Estimated by a model fitted to DFT

formula, symmetry, case, method, remark, result
wurtzite GaN, P63mc, Be on Ga's site next to Ni on Ga's site, surrogate HSE06, shallow levels aren't counted, ε(0/-1) above the valence band maximum 0.71 eV
zinc-blende ZnS, -, Cl substituting for S as a nearest neighbour of F at a site normally held by S, ML-predicted HSE06, -, complex binding energy for total charge 0 0.81 eV
α-Al2O3, -, Fe on Al's site next to Zr on Al's site, ML-estimated HSE06, shallow levels aren't counted, energy of the -2/-3 transition below the conduction band bottom 0.23 eV
zircon-type ZrSiO4, -, Na on Zr's site next to Sn on Si's site, ML-HSE06, -, binding energy in the neutral charge state 0.49 eV
"Hf0.5Zr0.5O2 in hafnia's polar orthorhombic form, with Hf and Zr in alternate (001) planes", -, Mn substituting for Zr paired with a F_i interstitial, surrogate HSE06, shallow levels aren't counted, -1/-2 thermodynamic level (from VBM) 2.12 eV
anatase TiO2, -, nearest-neighbour pair of Cl substituting for O and substitutional Al on the Ti site, ML-predicted HSE06, -, "energy lowering upon pairing, Al_Ti(-1) + Cl_O(+3) → Al_Ti–Cl_O(+2) 1.02 eV"
diamond cubic Si, Fd-3m, single Mn interstitial next to the Cr_i defect, ML-predicted HSE06, -, binding energy associated with Cr_i(+1) + Mn_i(+1) → Cr_i–Mn_i(+2) 0.35 eV
monoclinic ZrO2, -, Be occupying one Zr site as a nearest neighbour of the F_O substitutional defect, ML-predicted HSE06, -, binding energy (Fermi level at the host's own trapped hole's level) 0.19 eV
wurtzite BeO, -, Hf substituting for Be next to La on the Be sublattice, estimated HSE06, -, stabilization energy of the pair in Hf_Be(0) + La_Be(-1) → Hf_Be–La_Be(-1) 2.13 eV
m-HfO2, -, S_O-K_i complex, surrogate HSE06, -, fixed-charge binding energy for S_O(+6) + K_i(+1) → S_O–K_i(+7) -1.09 eV
ZnSe, F-43m, "mobile interstitial Sn [+4], zinc-blende", ML-estimated r2SCAN, -, activation energy for migration 1.72 eV
germanium, -, "nearest-neighbor pair of an extra, interstitial C atom and a Te atom occupying a Ge site", ML-HSE06, -, energy released by the reaction Te_Ge(+2) + C_i(-1) + e⁻ → Te_Ge–C_i(0) 1.21 eV
"hafnon, HfSiO4", -, Sc on Hf's site next to a vacancy of Si, ML-estimated HSE06, -, binding energy when E_F lies at the conduction band's bottom -1.26 eV
fcc Ag, -, Br on Ag moving with a neighbouring V_Ag, ML-r2SCAN, -, kinetic barrier to long-range diffusion 0.6 eV
fcc Pt, -, Pt-site Pd with an adjacent Pt vacancy, surrogate r2SCAN, -, rate-limiting migration barrier 1.45 eV
rhombohedral LaAlO3, R-3c, Mg at a site normally held by Al in the first coordination shell of the P-on-La substitution, ML-HSE06, -, binding energy of the pair in charge state -4 -0.12 eV
bixbyite Sc2O3, -, H interstitial beside a Mo atom occupying a Sc site, ML-predicted HSE06, shallow levels aren't counted, position of the 0/-1 level above the VBM 4.65 eV
bixbyite In2O3, Ia-3, Te substituting for O directly beside Sr on the In sublattice, ML-predicted HSE06, -, Fermi-level-dependent binding energy at mid-gap 1.34 eV
LiTaO3, R3c, "migration of interstitial manganese, rhombohedral, charge 0", surrogate HSE06, -, energy barrier for diffusion (excluding formation) 1.17 eV
diamond, -, interstitial Fe next to interstitial H, ML-estimated HSE06, shallow levels aren't counted, thermodynamic +2/+1 level above the valence band 0.04 eV
wurtzite AlN, -, Ga_Al-K_i complex, estimated HSE06, -, complex binding energy for total charge -1 0.73 eV
quartz-type GeO2, -, Na at an interstitial site next to interstitial Na, ML-HSE06, -, binding energy for Na_i(-1) + Na_i(+1) → Na_i–Na_i(0) 1.72 eV
Ga2O3, C2/m, "mobile interstitial I carrying total charge +1, β-phase", ML-r2SCAN, -, diffusion barrier 0.29 eV
quartz (SiO2), P3221, nearest-neighbor pair of interstitial Li and interstitial F, ML-predicted HSE06, shallow levels aren't counted, 0/-2 thermodynamic level below the CBM 0.17 eV